Values estimated by a neural network for possibly hypothetical materials.

[ML-DFT (r2SCAN)] Fe4Pd2GeSn [P-4m2, #115]: Fermi-level density of states = 0.493 per eV per atom
[ML-DFT (r2SCAN)] SrMn4Si6 [I-42m, #121]: Fermi-level density of states = 0.278 per eV per atom
[ML-DFT (r2SCAN)] YIn3Si2 [P6/mmm, #191]: Fermi-level density of states = 0.416 per eV per atom
[ML-DFT (r2SCAN)] Ru2Zr5Pt2 [C2/m, #12]: Fermi-level density of states = 0.73 per eV per atom
[ML-DFT (r2SCAN)] Pd3In [Pm-3m, #221]: Fermi-level density of states = 0.72 per eV per atom
[ML-DFT (r2SCAN)] Sc24Cu4Ni15Ru5 [P3m1, #156]: Fermi-level density of states = 0.552 per eV per atom
[ML-DFT (r2SCAN)] Mn2NiIr9 [P4/mmm, #123]: Fermi-level density of states = 0.91 per eV per atom
[ML-DFT (r2SCAN)] Zn2GaCuAsO2 [P4/nmm]: Fermi-level density of states = 0.130 per eV per atom
[ML-DFT (r2SCAN)] Mn2IrNi [P4/mmm, #123]: Fermi-level density of states = 0.528 per eV per atom
[ML-DFT (r2SCAN)] Sc4NiIrCu2 [R-3m, #166]: Fermi-level density of states = 0.621 per eV per atom
[ML-DFT (r2SCAN)] Sr2PdAl7 [P-4m2, #115]: Fermi-level density of states = 0.339 per eV per atom
[ML-DFT (r2SCAN)] V12Pt3As [Pmmm, #47]: Fermi-level density of states = 1.00 per eV per atom
[ML-DFT (r2SCAN)] Pd3RhIr2 [P4/mmm]: Fermi-level density of states = 1.35 per eV per atom
[ML-DFT (r2SCAN)] La2Co5Ga5 [Pmmm, #47]: Fermi-level density of states = 0.475 per eV per atom
[ML-DFT (r2SCAN)] Ti3Ta3C5 [Cm, #8]: Fermi-level density of states = 0.263 per eV per atom
[ML-DFT (r2SCAN)] Ca5Y2Ga5AgPd3 [P4/nmm, #129]: Fermi-level density of states = 0.563 per eV per atom
[ML-DFT (r2SCAN)] Hf3Mo2Au [P4/mmm, #123]: Fermi-level density of states = 0.88 per eV per atom
[ML-DFT (r2SCAN)] YAg3 [R-3m]: Fermi-level density of states = 0.516 per eV per atom
[ML-DFT (r2SCAN)] Mg3Mn9GeC2 [P-3m1, #164]: Fermi-level density of states = 0.435 per eV per atom
[ML-DFT (r2SCAN)] La3SiIn2 [P4/mmm, #123]: Fermi-level density of states = 0.494 per eV per atom
[ML-r2SCAN+rVV10] GePt5Se12 [C2/m, #12]: Fermi-level density of states = 0.073 per eV per atom
[ML-DFT (r2SCAN)] Y2Mn4Zn3N3 [C2/c, #15]: Fermi-level density of states = 0.313 per eV per atom
[ML-DFT (r2SCAN)] YbSc2Tc4HgO14 [P-31m, #162]: Fermi-level density of states = 0.359 per eV per atom
[ML-DFT (r2SCAN)] ScPtFeRu [F-43m]: Fermi-level density of states = 0.359 per eV per atom
[ML-DFT (r2SCAN)] Ra12H4NO7 [Cmcm, #63]: Fermi-level density of states = 0.176 per eV per atom
[ML-DFT (r2SCAN)] PdCu2Au [Fm-3m, #225]: Fermi-level density of states = 0.253 per eV per atom
[ML-DFT (r2SCAN)] MoRh6Pt2 [C2/m, #12]: Fermi-level density of states = 0.99 per eV per atom
[ML-DFT (r2SCAN)] MoMn2Ge9 [P4/mmm, #123]: Fermi-level density of states = 0.311 per eV per atom
[ML-DFT (r2SCAN)] Ag6O5Ru [Cmmm]: Fermi-level density of states = 0.119 per eV per atom
[ML-DFT (r2SCAN)] Sr3LaGe8P8 [P4/mmm]: Fermi-level density of states = 0.165 per eV per atom
[ML-DFT (r2SCAN)] SrLaHf2Sc2Al2 [I4mm, #107]: Fermi-level density of states = 0.80 per eV per atom
[ML-DFT (r2SCAN)] Zr4SiB [P4/mcc, #124]: Fermi-level density of states = 0.72 per eV per atom